Output of a DFT surrogate for known or invented materials.

Calculations on LaCa₃P₃ in P2₁3, cubic with ML-r2SCAN yield a r2SCAN gap without the coupling of 1.54 eV.

With ML-r2SCAN, we obtain for Ta₃HfB₄ in P4/mmm, tetragonal a width of hyperbolic range of 0.000 eV.

With ML-r2SCAN, we obtain for GaPtFeSr₂ in Imm2, orthorhombic a states at Fermi level with spin-orbit coupling of 0.522 per eV per atom.

Calculations on Cu2SnS4 in I-42m with ML-r²SCAN+rVV10 yield a states at Fermi level with spin-orbit coupling of 0.70 per eV per atom.

With ML-r²SCAN+rVV10, we obtain for KCd2Br5 in Cmcm an electron mass (along c) of 0.37 m_e.

Calculations on Ni₄CuTe₅ in Pnnm, orthorhombic with ML-r²SCAN+U yield a density of 7.69 g/cm³.

Calculations on TiTe₂O₆ in P6₃/m, hexagonal with ML-r²SCAN+U yield a volume of 16.3 Å³ per atom.

Calculations on Ca₉H₁₉ClN₂O₂Re₂Si in Pc, monoclinic with ML-r²SCAN+rVV10 shifted to the HSE06 gap yield a direct absorption at 589 nm of 0.0 per μm.

Calculations on SrTiAl in Cmcm with ML-r2SCAN yield an interband ε2 (1.5 eV) of 18.6.

With ML-r2SCAN, we obtain for TaOCl₃ in P2₁2₁2₁, orthorhombic an electronic polarisability of 12.6 Å³ per formula unit.

With ML-r²SCAN+rVV10 shifted to the HSE06 gap, we obtain for C₄H₈Cl₂CuS₂O₄ in C2/c, monoclinic a birefringence at 589 nm of 0.186.

Calculations on AuI in P3₂21, trigonal with ML-r²SCAN shifted to the HSE06 gap yield a refractive index at 589 nm of 2.85.

Calculations on P2O4 in P21/c with ML-rev-vdW-DF2 yield a net moment of 0.000 μB per atom.

With ML-r2SCAN, we obtain for Co₁₂V₃DyYb₂ in P3̄m1, trigonal a resistivity times mean free path along worst axis of 26.8 ×10⁻¹⁶ Ω m².

With ML-r2SCAN, we obtain for Pt₁₅PdMg₄ in P4/mmm, tetragonal a reflectance (650 nm) of 70.7 %.

Calculations on Ta3Pt2Mg3 in P-62m with ML-r2SCAN yield an interband ε2 (0.75 eV) of 49.3.

Calculations on SnRb₃Br₆ in R3̄, rhombohedral with ML-r²SCAN with spin–orbit coupling yield a r2SCAN gap with the coupling of 0.61 eV.

With ML-r2SCAN, we obtain for Sr3Au2Al7 in R-3m a highest plasma frequency of 5.02 eV.

With ML-r²SCAN+rVV10, we obtain for K2BaThS4 in P2/m (at 300 K) a lattice thermal conductivity in 100 nm grains of 1.92 W/(m K).

Calculations on the PtCoO₂(011̄2) (R3̄m)/ZrO₂(001) (P4₂/nmc) interface with ML-r²SCAN+rVV10 with HSE06 band edges (remark: this method failed a lab check) yield a hole barrier of 3.73 eV.

With ML-r²SCAN+rVV10 shifted to the HSE06 gap, we obtain for O₄H₂₀MnN₄Te₂ in C2/c, monoclinic an onset of direct absorption at 10 per μm of 4.36 eV.

With ML-r2SCAN, we obtain for Zn₃PdPt₂Zr₃ in P6̄2m, hexagonal an elastic constant (C33) of 172 GPa.

Calculations on BiCa₄SbS in Cmcm, orthorhombic with ML-r²SCAN+rVV10 yield an estimated least direct gap of 1.25 eV.

Calculations on Sn₂Ir₄Ca in P4₂/mnm, tetragonal with ML-r2SCAN yield a colour CIELAB (L*) of 78.8.

Calculations on the Ru(101̄0) (P6₃/mmc)/Ba₂ZrS₄(001) (I4/mmm) interface with ML-r²SCAN+rVV10 with HSE06 band edges (remark: this method failed a lab check) yield a hole barrier of 2.17 eV.

With ML-r2SCAN, we obtain for In₃Au₃Na₂Pd in P6̄2m, hexagonal an interband ε2 (1 eV) of 46.2.

Calculations on Ca on Mg's site in Ba2MgCd3Te4As2 in P-4m2 with ML-HSE06 (remark: further charges may be stable) yield a transition level below conduction band (+1/0) of 1.43 eV.

With ML-r2SCAN, we obtain for InAgMg₂ in P2₁/m, monoclinic a lowest plasma frequency of 5.42 eV.

Calculations on CaFe5Ir3W3 in Cmmm with ML-r2SCAN yield a states at Fermi level of 0.65 per eV per atom.

Calculations on MoAl3 in C2/m with ML-r2SCAN yield an interband ε2 (1.5 eV) of 15.2.

Calculations on Mn2Pd6Ge in C2/m with ML-r2SCAN yield a bulk over shear modulus of 3.28.

Calculations on MgLiRbO₂ in C2/m, monoclinic with ML-r²SCAN shifted to the HSE06 gap yield a birefringence at 589 nm of 0.027.